Surrogate-model predictions

W(110) bonded to Sb2O3(100)
functional: ML-estimated r²SCAN+rVV10
remark: this method failed a lab check: a work of adhesion's change between two substrates
work of separation: 0.88 J/m²

MgAg(100)/ZrN(100) stack
functional: ML-estimated r²SCAN+rVV10
work of separation: 2.16 J/m²

P6/mmm ZrB2(11-20) on R-3m Ba2NF(10-14)
functional: ML-estimated r²SCAN+rVV10
remark: this method failed a lab check: work of separation
work of separation: 1.5 J/m²

P4/nmm LaOCl(001) on P42/nmc HfO2(001)
functional: ML-estimated r²SCAN+rVV10
work of separation: 0.29 J/m²

LaGa2(10-12)/LaP(100) stack
functional: ML-estimated r²SCAN+rVV10
remark: this method failed a lab check: work of separation
work of separation: 1.36 J/m²

ZrRu(110)/Zr3GeO8(101) stack
functional: ML-estimated r²SCAN+rVV10
remark: this method failed a lab check: work of separation
work of separation: 2.63 J/m²

R-3m Ti5Al2C3(0001) on F-43m InSb(111)A
functional: ML-estimated r²SCAN+rVV10
remark: this method failed a lab check: work of separation
work of separation: 2.91 J/m²

Ir(111) bonded to N-ended MoN(11−20)
functional: ML-estimated r²SCAN+rVV10
remark: this method has passed no lab check, and failed one on pairs that react
work of separation: 2.62 J/m²

TaSi2(10-10)/CuInSe2(110) stack
functional: ML-estimated r²SCAN+rVV10
remark: this method failed a lab check: work of separation
work of separation: 1.71 J/m²

WC(11-20)/Sc5Ge3(10-10) stack
functional: ML-estimated r²SCAN+rVV10
work of separation: 3.68 J/m²

Ta2AlC(0001)/Tm(0001) stack
functional: ML-estimated r²SCAN+rVV10
work of separation: 3.8 J/m²

YB12(110)/NdCd(110) stack
functional: ML-estimated r²SCAN+rVV10
work of separation: 3.24 J/m²

I41/amd ThSiO4(110) on P63mc GaN(10-10)
functional: ML-estimated r²SCAN+rVV10
work of separation: 1.14 J/m²

TaS3(10-2)/Fe(111) stack
functional: ML-estimated r²SCAN+rVV10
work of separation: 2.33 J/m²

Fe(110)/TeO2(100) stack
functional: ML-estimated r²SCAN+rVV10
remark: this method failed a lab check: work of separation
work of separation: 1.45 J/m²

P4/nmm PaAs2(001) on I41/amd WB(112)
functional: ML-estimated r²SCAN+rVV10
work of separation: 2.23 J/m²